Predictions of a model fitted to DFT for known or invented materials

Q: What does an ML model of a dielectric-dependent hybrid + SOC give for β-In0.5Ga1.5O3/β-Al0.25Ga1.75O3 on β-Sc2O3(001) (remark: this method failed a lab check)?
A: The hole barrier from the first layer into the second is 0.1 eV.

Q: What does ML-r²SCAN+rVV10 give for non-crystalline SiSbTeSe (atomic ratio Si:Sb:Te:Se = 41:10:15:34) (remark: a learned potential made the glass)?
A: The formation energy is -0.1 eV/atom.

Q: What does ML-r²SCAN+rVV10 give for ThSe3 in bilayer form (remark: this method failed a lab check)?
A: The work of separation is 0.28 J/m².

Q: What does ML-r2SCAN meta-GGA give for orthorhombic Y5GeSe4 (#71)?
A: The formation energy is -1.9 eV per atom.

Q: What does ML-r²SCANh give for BaLa2Fe2O7 (I4/mmm) (remark: without LO-TO splitting)?
A: The highest zone-center phonon is 634 cm⁻¹.

Task: estimate the ML-r2SCAN meta-GGA result for Ti5Si3 on Ga2AsP(110).
Answer: interface energy 0.6 J/m²

Q: What does ML-r2SCAN meta-GGA give for rhombohedral Os3PaTl2O12 (#166)?
A: The formation energy is -1.6 eV per atom.

Task: estimate the ML-HSE06 + SOC result for the InAs/In0.8125Al0.1875As0.8125Sb0.1875 interface, pseudomorphic on GaSb(110) (remark: this method failed a lab check).
Answer: hole barrier from the first layer into the second -0.1 eV

Q: What does ML-r2SCAN meta-GGA give for a (10-10)-oriented rhombohedral CaNi8 surface (#155)?
A: The work function is 3.8 eV.

Q: What does ML-r2SCAN meta-GGA give for orthorhombic Mo2Tc3Cr6Ti12P9 (#71)?
A: The estimated band gap is 0.0 eV.

Task: estimate the ML-r²SCAN+rVV10 result for non-crystalline ZrAsTe (atomic ratio Zr:As:Te = 28:22:50) (remark: a learned potential made the glass).
Answer: Young's modulus 32 GPa

Q: What does ML-r²SCAN and r²SCAN+rVV10 give for Cs4SnBr6 (P21)?
A: The static dielectric constant is 8.